Neural-network predictions for possibly hypothetical materials (not calculations):

ML-HSE06 + SOC run on Al0.0625Ga0.9375As/In0.125Al0.875P grown on GaAs(110) (remark: this method failed a lab check) finished: barrier height for holes going from Al0.0625Ga0.9375As to In0.125Al0.875P = 0.84 eV
ML-r2SCAN+rVV10 run on InSb(100) with a MgO(100) overlayer (remark: this method failed a lab check) finished: work of separation = 0.43 J/m²
ML-DFT-r2SCAN run on TbZn (No. 221) finished: electrical resistivity at 300 K = 47 μΩ-cm
ML-DFT-r2SCAN run on Ti6IrCu (P-4m2), (001) surface finished: E_surf = 2.04 J/m²
ML-r2SCAN and r2SCAN+rVV10 run on RbLuS2 (No. 166) finished: static ε_r = 10.7
ML-r2SCAN+rVV10 run on amorphous Zr45Y35Ta20 oxide (remark: a learned potential made the glass) finished: mass density ρ_m = 6.08 g/cm^3
ML-DFT-r2SCAN run on SrCuP2 (No. 42) finished: ΔH_f = -0.72 eV per atom
ML-DFT-r2SCAN run on Ga4Sb6RuO17 (No. 9), (021) slab finished: ionization energy = 4.84 eV